Estimated by a model fitted to DFT

Crystal, Functional, Remark, Work of separation (WoS) [J/m²]
face-centered cubic Al(100) deposited on cubic LaB6(111), estimated r2SCAN+rVV10, -, 1.37
P63/mmc Pt2B(0001) on P4/nmm BiOF(001), estimated r2SCAN+rVV10, this method failed a lab check: work of separation, 0.76
cubic SrTl(110) deposited on CsCl-type YAg(110), estimated r2SCAN+rVV10, -, 1.53
Cmcm ZrTe5(010) on R-3m PtTe(0001), estimated r2SCAN+rVV10, -, 0.3